Rough figures, taken from calculations and perturbed at random

With approximate HSE06, we obtain for C substituting for Al directly beside Mg substituting for Al in alpha-Al2O3 (space group R-3c) a +3/+2 level relative to the VBM of 0.34 eV.